Learned estimates of DFT results for possibly hypothetical materials (not calculations).

Formula & Symmetry & Theory & Remark & Result \\
\hline
amorphous Ge–Se–S (43 at.% Ge, 41 at.% Se and 16 at.% S) & - & ML-HSE06 & a learned potential made the glass & estimated gap without tail states 2.11 eV \\
NbFe4Pt & Pccm & ML-r²SCAN & - & plasma frequency 3.30 eV \\